{"compound": "Ga4Zn", "space_group": "I4/mmm", "method": "ML-DFT (r2SCAN)", "plasmonic quality −ε1/ε2 at 633 nm": 1.6}
{"compound": "AlCa4Pd2", "space_group": "P-1", "method": "ML-DFT (r2SCAN)", "plasmonic quality −ε1/ε2 at 633 nm": 0.8}
{"compound": "Y2Pd3InAl4", "space_group": "P-4m2", "method": "ML-DFT (r2SCAN)", "plasmonic quality −ε1/ε2 at 633 nm": 0.6}
{"compound": "CuPt4Te", "space_group": "Cmcm", "method": "ML-DFT (r2SCAN)", "plasmonic quality −ε1/ε2 at 633 nm": 0.3}
{"compound": "PtSc13", "space_group": "C2/m", "method": "ML-DFT (r2SCAN)", "plasmonic quality −ε1/ε2 at 633 nm": 0.1}
{"compound": "Ba8Mg42Ga2Sn3Bi5", "space_group": "P-6m2", "method": "ML-DFT (r2SCAN)", "plasmonic quality −ε1/ε2 at 633 nm": 0.4}
{"compound": "As4Ni3Sr2Zn", "space_group": "P-4m2", "method": "ML-DFT (r2SCAN)", "plasmonic quality −ε1/ε2 at 633 nm": 0.2}
{"compound": "Fe2SrGa2", "space_group": "P-3m1", "method": "ML-DFT (r2SCAN)", "plasmonic quality −ε1/ε2 at 633 nm": 0.1}
{"compound": "Bi3FGa2", "space_group": "P21/m", "method": "ML-r2SCAN+rVV10", "plasmonic quality −ε1/ε2 at 633 nm": 0.1}
{"compound": "LiZrTe2", "space_group": "P-3m1", "method": "ML-r2SCAN+D4", "plasmonic quality −ε1/ε2 at 633 nm": 0.0}
{"compound": "AsIrZr", "space_group": "Immm", "method": "ML-DFT (r2SCAN)", "plasmonic quality −ε1/ε2 at 633 nm": 0.0}
{"compound": "GaGeLu", "space_group": "Pnma", "method": "ML-DFT (r2SCAN)", "plasmonic quality −ε1/ε2 at 633 nm": 0.0}
{"compound": "CrPdRu4", "space_group": "Cmmm", "method": "ML-DFT (r2SCAN)", "plasmonic quality −ε1/ε2 at 633 nm": 0.4}
{"compound": "CuIn3MgNi2Si3", "space_group": "R3", "method": "ML-DFT (r2SCAN)", "plasmonic quality −ε1/ε2 at 633 nm": 0.1}
{"compound": "Cu11Hf9Pd3S12", "space_group": "Pmm2", "method": "ML-DFT (r2SCAN)", "plasmonic quality −ε1/ε2 at 633 nm": 0.0}
{"compound": "AgBa2Rh5Si3Sn3", "space_group": "P-3m1", "method": "ML-DFT (r2SCAN)", "plasmonic quality −ε1/ε2 at 633 nm": 0.1}
{"compound": "AlO4Pd", "space_group": "P4/mmm", "method": "ML-DFT (r2SCAN)", "plasmonic quality −ε1/ε2 at 633 nm": 0.0}
{"compound": "CoSnV6", "space_group": "Pm-3", "method": "ML-DFT (r2SCAN)", "plasmonic quality −ε1/ε2 at 633 nm": 0.3}
{"compound": "Ca5Ag4Ge", "space_group": "P4/mmm", "method": "ML-DFT (r2SCAN)", "plasmonic quality −ε1/ε2 at 633 nm": 1.2}
{"compound": "CoIn2Mg3Pd2Y", "space_group": "P1", "method": "ML-DFT (r2SCAN)", "plasmonic quality −ε1/ε2 at 633 nm": 0.3}
{"compound": "AgIr5", "space_group": "Cmme", "method": "ML-DFT (r2SCAN)", "plasmonic quality −ε1/ε2 at 633 nm": 0.6}
{"compound": "Ir2V3Y2", "space_group": "C2/m", "method": "ML-DFT (r2SCAN)", "plasmonic quality −ε1/ε2 at 633 nm": 0.0}
{"compound": "Ni5PtZn6", "space_group": "Cmmm", "method": "ML-DFT (r2SCAN)", "plasmonic quality −ε1/ε2 at 633 nm": 0.5}
{"compound": "Al5Au4Ca2", "space_group": "Fmmm", "method": "ML-DFT (r2SCAN)", "plasmonic quality −ε1/ε2 at 633 nm": 0.3}
{"compound": "Hf2V3Co", "space_group": "P63/mmc", "method": "ML-DFT (r2SCAN)", "plasmonic quality −ε1/ε2 at 633 nm": 0.2}
{"compound": "BaCuNi3", "space_group": "C2/m", "method": "ML-DFT (r2SCAN)", "plasmonic quality −ε1/ε2 at 633 nm": 0.2}
{"compound": "Hf13Os2Pb4Ta2", "space_group": "P2", "method": "ML-r2SCAN+rVV10", "plasmonic quality −ε1/ε2 at 633 nm": 0.0}
{"compound": "Au3Zn2", "space_group": "Fdd2", "method": "ML-DFT (r2SCAN)", "plasmonic quality −ε1/ε2 at 633 nm": 0.7}
{"compound": "CoSY", "space_group": "I-4m2", "method": "ML-DFT (r2SCAN)", "plasmonic quality −ε1/ε2 at 633 nm": 0.1}
{"compound": "Zr3MnIn9Si5W4", "space_group": "Pnnm", "method": "ML-DFT (r2SCAN)", "plasmonic quality −ε1/ε2 at 633 nm": 0.0}
{"compound": "BeNi2Y2", "space_group": "C2/c", "method": "ML-DFT (r2SCAN)", "plasmonic quality −ε1/ε2 at 633 nm": 0.2}
{"compound": "Nb2V3W", "space_group": "R-3m", "method": "ML-DFT (r2SCAN)", "plasmonic quality −ε1/ε2 at 633 nm": 0.0}